Machine-learning estimates, not calculations

1. alpha-quartz O2Si [P3221], defect pair of calcium replacing silicon and interstitial vanadium: surrogate HSE binding energy (positive if they attract) (Ca_Si(-2) + vanadium_i(+2) → Ca_Si–vanadium_i(0)) 3.78 eV
2. sapphire (Al2O3), Br_O–Ti_Al complex: ML-HSE binding energy (positive if they attract) (Fermi level at the conduction band's bottom) 0.6 eV
3. GaN, Cd_Ga–K_i complex: ML-estimated HSE binding energy (positive if they attract) (Fermi level at the conduction band's bottom) 0.64 eV
4. monoclinic HfO2, Cd_Hf–Li_i complex: ML-HSE binding energy (positive if they attract) (Cd_Hf(-1) + Li_i(+1) → Cd_Hf–Li_i(0)) 0.73 eV
5. CaF2 [Fm-3m], Re on Ca's site next to interstitial N: ML-estimated HSE binding energy (positive if they attract) (Re_Ca(0) + N_i(-1) → Re_Ca–N_i(-1)) 1.08 eV
6. GaInO4Zn [P2/m], Mg_Ga–P_In complex, an ordered alloy: estimated HSE binding energy (positive if they attract) (Fermi level at the conduction band's bottom) 0.46 eV
7. cassiterite (O2Sn), Br_O–F_i complex: ML-predicted HSE binding energy (positive if they attract) (between neutral defects) 2.59 eV
8. ordered Hf0.5Zr0.5O2 [Pc], Cd_Zr–Ga_Zr complex, an ordered alloy: surrogate HSE binding energy (positive if they attract) (Cd_Zr(-1) + Ga_Zr(-1) → Cd_Zr–Ga_Zr(-2)) 0.2 eV
9. monoclinic O2Zr [P21/c], Cu_i–Na_i complex: ML-predicted HSE binding energy (positive if they attract) (Cu_i(+1) + Na_i(+1) → Cu_i–Na_i(+2)) 0.04 eV
10. GaSb, Cl_i–Cu_i complex: ML-estimated HSE binding energy (positive if they attract) (Cl_i(+1) + Cu_i(+1) → Cl_i–Cu_i(+2)) 0 eV
11. wurtzite AlN [P63mc], Mn on Al's site next to interstitial N: ML-predicted HSE binding energy (positive if they attract) (Mn_Al(-1) + N_i(0) → Mn_Al–N_i(-1)) 1.23 eV
12. diamond cubic Si [Fd-3m], C on Si's site next to interstitial vanadium (V, which isn't a vacancy): surrogate HSE binding energy (positive if they attract) (C_Si(0) + vanadium_i(+2) → C_Si–vanadium_i(+2)) -0.03 eV
13. β-Ga2O3 [C2/m], As_Ga–Mn_Ga complex: estimated HSE binding energy (positive if they attract) (As_Ga(0) + Mn_Ga(-1) → As_Ga–Mn_Ga(-1)) 0.07 eV
14. C [Fd-3m], Y_C–Co_i complex: surrogate HSE binding energy (positive if they attract) (Y_C(0) + Co_i(+1) → Y_C–Co_i(+1)) 1.82 eV
15. 3C-SiC [F-43m], B on Si's site next to P on C's site: surrogate HSE binding energy (positive if they attract) (between neutral defects) 3.45 eV
16. bixbyite In2O3 [Ia-3], Mo_In–V_O complex: surrogate HSE binding energy (positive if they attract) (between neutral defects) 0.37 eV
17. tetragonal O3SrTi, Mg_Ti–Si_Sr complex: estimated HSE binding energy (positive if they attract) (Mg_Ti(-2) + Si_Sr(+2) → Mg_Ti–Si_Sr(0)) 0.39 eV
18. h-BN, B_N–Li_i complex: surrogate HSE binding energy (positive if they attract) (B_N(-1) + Li_i(+1) → B_N–Li_i(0)) 1.84 eV
19. 2H-S2W [P63/mmc], Cl_S–Fe_W complex: ML-estimated HSE binding energy (positive if they attract) (between neutral defects) 0.71 eV
20. rutile O2Ti [P42/mnm], Al_Ti–Hf_Ti complex: surrogate HSE binding energy (positive if they attract) (between neutral defects) 0 eV
21. zinc-blende SZn [F-43m], Be_Zn–H_i complex: surrogate HSE binding energy (positive if they attract) (Fermi level at the valence band's top) 0.49 eV
22. MgO, Be_Mg–Co_i complex: ML-estimated HSE binding energy (positive if they attract) (Be_Mg(0) + Co_i(+3) → Be_Mg–Co_i(+3)) 1.24 eV
23. sinoite (N2OSi2), C_O–P_Si complex: estimated HSE binding energy (positive if they attract) (C_O(-2) + P_Si(+1) → C_O–P_Si(-1)) 2.88 eV
24. 2H-MoS2, Mg_Mo–O_S complex: ML-estimated HSE binding energy (positive if they attract) (Mg_Mo(0) + O_S(0) → Mg_Mo–O_S(0)) 0.86 eV
25. rhombohedral LaAlO3 [R-3c], Y on La's site next to a vacancy of La: ML-HSE binding energy (positive if they attract) (Fermi level at mid-gap) -0.01 eV
26. OZn, P_O–K_i complex: surrogate HSE binding energy (positive if they attract) (Fermi level at the valence band's top) -0.69 eV
27. CdTe, F_Te–W_Cd complex: ML-predicted HSE binding energy (positive if they attract) (F_Te(+1) + W_Cd(0) + e⁻ → F_Te–W_Cd(0)) 0.66 eV
28. HfSiO4 [I41/amd], Ga on Si's site next to Si on Hf's site: ML-HSE binding energy (positive if they attract) (Ga_Si(0) + Si_Hf(0) → Ga_Si–Si_Hf(0)) 1.05 eV
29. zinc-blende InP [F-43m], Li on In's site next to Mg on In's site: estimated HSE binding energy (positive if they attract) (between neutral defects) 0.36 eV
30. quartz-type GeO2, S_O–Zr_Ge complex: ML-HSE binding energy (positive if they attract) (S_O(0) + Zr_Ge(0) → S_O–Zr_Ge(0)) -0.19 eV
31. C-type O3Y2, Li_Y–Si_Y complex: ML-predicted HSE binding energy (positive if they attract) (Fermi level at the conduction band's bottom) -0.1 eV
32. beta-N4Si3, Nb_Si–H_i complex: surrogate HSE binding energy (positive if they attract) (Nb_Si(0) + H_i(-1) → Nb_Si–H_i(-1)) 1.18 eV